# Learned estimates of DFT results (not first-principles results)

ML-r2SCAN with HSE06 band edges run on Zr3Si2/AlN (10-10) (remark: this method failed a lab check) finished: Schottky barrier to the conduction band = 2.40 eV
ML-r2SCAN with HSE06 band edges run on HfW2/diamond (110) (remark: this method failed a lab check) finished: Schottky barrier to the conduction band = 4.30 eV
ML-r2SCAN with HSE06 band edges run on Ag3Sn/Ge (001) (remark: this method failed a lab check) finished: Schottky barrier to the conduction band = 0.63 eV
ML-r2SCAN with HSE06 band edges run on NbIr on AlN(10-10) (remark: this method failed a lab check) finished: Schottky barrier to the conduction band = 2.80 eV
ML-r2SCAN with HSE06 band edges run on V3Ir/O-terminated diamond (111) (remark: this method failed a lab check) finished: Schottky barrier to the conduction band = 3.18 eV
ML-r2SCAN with HSE06 band edges run on Ni3Ge/InGaAs2 (001) (remark: this method failed a lab check) finished: Schottky barrier to the conduction band = 0.02 eV
ML-r2SCAN with HSE06 band edges run on ErSi/Ge (110) (remark: this method failed a lab check; 4f levels left out) finished: Schottky barrier to the conduction band = 0.53 eV
ML-r2SCAN with HSE06 band edges run on CaAl2/Cd2SeTe (001) (remark: this method failed a lab check) finished: Schottky barrier to the conduction band = -0.36 eV
ML-r2SCAN with HSE06 band edges run on VIr3/O-terminated diamond (001) (remark: this method failed a lab check) finished: Schottky barrier to the conduction band = 3.35 eV
ML-r2SCAN with HSE06 band edges run on NiAs/AlGaN2 (10-10) (remark: this method failed a lab check) finished: Schottky barrier to the conduction band = 1.91 eV
ML-r2SCAN with HSE06 band edges run on SrVO3 on SiGe(110) (remark: this method failed a lab check) finished: Schottky barrier to the conduction band = 0.68 eV
ML-r2SCAN with HSE06 band edges run on IrSi/β-Ga2O3 (001) (remark: this method failed a lab check) finished: Schottky barrier to the conduction band = 0.49 eV
ML-r2SCAN with HSE06 band edges run on HfSi on H-terminated diamond(001) (remark: this method failed a lab check) finished: Schottky barrier to the conduction band = 4.76 eV
ML-r2SCAN with HSE06 band edges run on MgIn/InAlAs2 (110) (remark: this method failed a lab check) finished: Schottky barrier to the conduction band = 0.49 eV
ML-r2SCAN with HSE06 band edges run on TiFe2Ga/O-terminated diamond (001) (remark: this method failed a lab check) finished: Schottky barrier to the conduction band = 3.22 eV
ML-r2SCAN with HSE06 band edges run on PtCoO2/N-terminated diamond (110) (remark: this method failed a lab check) finished: Schottky barrier to the conduction band = 2.92 eV